ML-hybrid DFT (HSE06) predicts that Ag3AlGa20Se32 (I-42m) has an estimated E_gap of 1.15 eV.
ML-DFT (r2SCAN) predicts that the (11-1) surface of Na3PS3 (P21/c) has a surface energy per unit area of 0.28 J m-2.